Estimated by a model fitted to DFT

| crystal | theory | remark | work of separation [J/m²] |
|---|---|---|---|
| I4/mmm In(110) on I4/mcm Ni2B(101) | estimated r²SCAN+rVV10 | - | 2.74 |
| film of tetragonal In(110) on tetragonal Cu₂HgGeS₄(110) | estimated r²SCAN+rVV10 | this method failed a lab check: work of separation | 1 |
| film of orthorhombic RuB₂(001) on orthorhombic Cu₃Al(100) | estimated r²SCAN+rVV10 | - | 3.59 |
| P-6m2 TaN(10-10) on Pnma CaZrO3(010) | estimated r²SCAN+rVV10 | this method failed a lab check: work of separation | 1.77 |
| film of rhombohedral Ca₂AsI(0001) on rhombohedral MnTiO₃(0001) | estimated r²SCAN+rVV10 | - | 0.29 |
| C2/c Cu6Sn5(001) on F-43m GaAs(100) | estimated r²SCAN+rVV10 | this method failed a lab check: work of separation | 1.6 |
| film of orthorhombic MoGe₂(101) on cubic Na(110) | estimated r²SCAN+rVV10 | - | 1.42 |
| film of cubic Au(100) on rhombohedral B₆P(101̄1) | estimated r²SCAN+rVV10 | this method failed a lab check: work of separation | 2.72 |